Machine-learning estimates, not calculations

| formula | method | remark | work of separation [J/m²] |
|---|---|---|---|
| Ca2Pt3O8 (0001) on ZnO (10-10) | ML-estimated r²SCAN+rVV10 | - | 1.42 |
| Fd-3m Si(110) on I4/m Ga2Te5(101) | ML-estimated r²SCAN+rVV10 | - | 1.46 |
| PdSb2 (110) on YBO3 (100) | ML-estimated r²SCAN+rVV10 | this method failed a lab check: work of separation | 0.91 |
| Nb5Te4 (110) on rhombohedral LaAlO3 (11-20) | ML-estimated r²SCAN+rVV10 | this method failed a lab check: work of separation | 0.79 |
| Ta(110) on OsO2(101) (rutile structure) | ML-estimated r²SCAN+rVV10 | this method has passed no lab check, and failed one on pairs that react | 4.96 |
| ScPd3 (111) on Ca3Ti2O7 (110) | ML-estimated r²SCAN+rVV10 | this method failed a lab check: work of separation | 1.43 |
| Na3OCl (100) on BaTe (100) | ML-estimated r²SCAN+rVV10 | - | 0.51 |
| Mo (110) on ZnTe (110) | ML-estimated r²SCAN+rVV10 | this method failed a lab check: work of separation | 1.99 |
| PrMg2 (110) on FeAl3Si2 (110) | ML-estimated r²SCAN+rVV10 | - | 2.55 |
| ilmenite-type CaSnO3 (01-12) on InGaP2 (100) [zincblende (110)] | ML-estimated r²SCAN+rVV10 | - | 1.18 |
| P2/c MgWO4(11-1) on Fm-3m CdO(100) | ML-estimated r²SCAN+rVV10 | - | 1.09 |
| P63/mmc Hf(10-11) on Fm-3m Au(100) | ML-estimated r²SCAN+rVV10 | - | 4.2 |